These calculated values have been blurred a little, so none is exact

N on the O sublattice and a single Sr atom replacing Hf on neighbouring sites in o-HfO2 in Pca21 was studied in approximate HSE06, where its binding energy for N_O(+3) + Sr_Hf(-2) → N_O–Sr_Hf(+1) equals 1.49 eV.